ML estimates for real and hypothetical materials

[ML-r²SCAN] BaNi5Ge2 [Immm]: interband ε2 (5 eV) = 5.70
[ML-r²SCAN+rVV10 shifted to the HSE06 gap] Cs3Er2Br9 [R-3c, rhombohedral]: refractive index at 589 nm (across c) = 1.85